Source of all values: a machine-learned model estimating the named method's output, not calculations or measurements. Some random noise has been added.

Estimated segregation energy (final minus initial energy as the dopant leaves the semiconductor interior for the best interface site) for the Mo_i defect at an interface site in the Ti$_{3}$Sb/Si(001) stack (remark: an idealized interface) (estimated r2SCAN): -1.81 eV.
[estimated r2SCAN] The best-site segregation energy (interface minus semiconductor interior) for a single Na interstitial at the interface that Si(001) forms with TiNi$_{2}$Ga (relaxed from COD 1522461) (remark: an idealized interface) is -0.53 eV.
This section concerns a single Al atom replacing Si at the boundary between Si(111) and a film of TaNi$_{2}$ (remark: an idealized interface), whose segregation energy (final minus initial energy as the dopant leaves the semiconductor interior for the best interface site) in estimated r2SCAN is -1.6 eV.
In the case of interstitial Ta in the interfacial region of CaGe/Si(110) (remark: an idealized interface), the segregation energy (best interface site versus semiconductor bulk, negative values favour pile-up) from estimated r2SCAN is -1.1 eV.
With estimated r2SCAN, the segregation energy for the Li_i defect at the interface of Ge(111) with an overlayer of V$_{3}$Pt (remark: an idealized interface) is about -0.6 eV.
The estimated r2SCAN prediction for the interface segregation energy (lowest-energy interface site minus semiconductor bulk site) of an extra Ru atom between lattice sites at the boundary between SiGe(001) and a film of YGe (remark: an idealized interface) is about -2.5 eV.
According to estimated r2SCAN, the interfacial dopant segregation energy for C substituting for Si located at the Si(001)/Os (hcp) boundary (remark: an idealized interface) equals -1.1 eV.
The estimated r2SCAN interfacial segregation energy for the C-on-Si substitution at the SiGe(110) face beneath a layer of NiSi$_{2}$ (remark: an idealized interface) is -0.14 eV.
We report the estimated r2SCAN segregation energy for one Ru atom in an interstitial position in the interfacial region of PtGa$_{2}$/Si(111) (remark: an idealized interface) as -2.0 eV.
For Mg on the Ge sublattice at the NiSi$_{2}$/Ge(110) interface (remark: an idealized interface), estimated r2SCAN gives the best-site segregation energy (interface minus semiconductor interior) as about -1.0 eV.
The estimated r2SCAN functional places the segregation energy per atom (most stable interface position minus a position inside the semiconductor) for the NiSi (MnP type)/Ge(111) heterointerface hosting an extra Ti atom between lattice sites (remark: an idealized interface) at -2.4 eV.
The estimated r2SCAN segregation energy for the H_i defect at the plane of contact between Pt$_{3}$Ga and Si(001) (remark: an idealized interface) is about -0.9 eV.
Estimated r2SCAN dopant segregation energy (best interface site relative to the semiconductor interior, negative if the interface is preferred) for an extra Fe atom between lattice sites at the interface that Si(111) forms with Fe$_{3}$Si (remark: an idealized interface): -3.52 eV.
In this work, the segregation energy (negative when the best interface site is more stable than a site inside the semiconductor) for substitutional Ga on the Si site at an interface site in the Y/SiGe(001) stack (remark: an idealized interface) at the estimated r2SCAN level is -0.51 eV.
With estimated r2SCAN, the solute segregation energy (energy with the dopant at its preferred interface site less that with it in the semiconductor) for an interface between Nb$_{3}$Sn and Si(110) containing one In atom in place of a host Si atom (remark: an idealized interface) is -1.2 eV.
